| Compound | Symmetry | Case | Functional | Remark | Transition level above valence band (+1/0) [eV] |
|---|---|---|---|---|---|
| Ga₃ZnSeN₃ | P1 | Se on the N site (SeN) | ML-HSE06 | further charges may be stable | 2.63 |
| LiNH₃At | P2₁ | At on the Li site (AtLi) | ML-HSE06 | further charges may be stable | 1.37 |
| CuP₁₀ | P1̄ | O on the P site (OP) | ML-r²SCAN+rVV10 with HSE06 band edges | further charges may be stable | 0.92 |
| Sc4N3H3 | P-3m1 | N vacancy | ML-HSE06 | further charges may be stable | 1.28 |